Estimates for ideal, clean interfaces

Calculations on P-3m1 Sb2Te(0001) on Pm-3n Nb3Te(111) with ML-estimated r2SCAN+rVV10 yield a W$_{sep}$ of 2.39 J/m2. Calculations on trigonal BaMg$_2$P$_2$(0001) with a hexagonal Y$_5$Ge$_3$(0001) overlayer with ML-estimated r2SCAN+rVV10 (remark: this method failed a lab check: work of separation) yield a W$_{sep}$ of 1.66 J/m2. With ML-estimated r2SCAN+rVV10, we obtain for rhombohedral KPrO$_2$(10$\bar{1}$4) with an orthorhombic Sr$_2$Sn(100) overlayer a W$_{sep}$ of 0.51 J/m2. Calculations on cubic GaSb(100) with a cubic CuI(100) overlayer with ML-estimated r2SCAN+rVV10 yield a W$_{sep}$ of 0.68 J/m2. Calculations on cubic RbF(100) with a cubic VIr$_3$(110) overlayer with ML-estimated r2SCAN+rVV10 (remark: this method failed a lab check: work of separation) yield a W$_{sep}$ of 0.68 J/m2. Calculations on tetragonal BaSe$_3$(001) with an orthorhombic Ca$_2$Ge(001) overlayer with ML-estimated r2SCAN+rVV10 yield a W$_{sep}$ of 1.89 J/m2. Calculations on orthorhombic NiSi(111) with a cubic Ti$_2$C(100) overlayer with ML-estimated r2SCAN+rVV10 yield a W$_{sep}$ of 3.62 J/m2. With ML-estimated r2SCAN+rVV10, we obtain for P63/mmc Mg(10-11) on Pm-3m Ti3AlN(110) a W$_{sep}$ of 2.43 J/m2. Calculations on cubic SrSe(100) with an orthorhombic VB(010) overlayer with ML-estimated r2SCAN+rVV10 (remark: this method failed a lab check: work of separation) yield a W$_{sep}$ of 1.31 J/m2. With ML-estimated r2SCAN+rVV10, we obtain for hexagonal AlN(10$\bar{1}$0) with a cubic BeS(100) overlayer a W$_{sep}$ of 2.09 J/m2. Calculations on trigonal Ba$_5$Ta$_4$O$_{15}$(0001) with a rhombohedral LiRhO$_2$(0001) overlayer with ML-estimated r2SCAN+rVV10 yield a W$_{sep}$ of 2.05 J/m2. With ML-estimated r2SCAN+rVV10, we obtain for rhombohedral InSe(0001) with a cubic Ac(111) overlayer (remark: this method failed a lab check: work of separation) a W$_{sep}$ of 1.57 J/m2. Calculations on a Ce(001)/VSi$_2$(0001) stack with ML-estimated r2SCAN+rVV10 (remark: this method has passed no lab check, and failed one on pairs that react) yield a W$_{sep}$ of 2.97 J/m2. Calculations on orthorhombic TiSi(110) with a cubic Pd$_3$Sn(100) overlayer with ML-estimated r2SCAN+rVV10 yield a W$_{sep}$ of 3.52 J/m2. With ML-estimated r2SCAN+rVV10, we obtain for cubic GaP(111)A with a hexagonal La(0001) overlayer (remark: this method failed a lab check: work of separation) a W$_{sep}$ of 2.47 J/m2. Calculations on P4/mcc TaTe4(100) on Fm-3m Co2MnAl(111) with ML-estimated r2SCAN+rVV10 yield a W$_{sep}$ of 2.22 J/m2.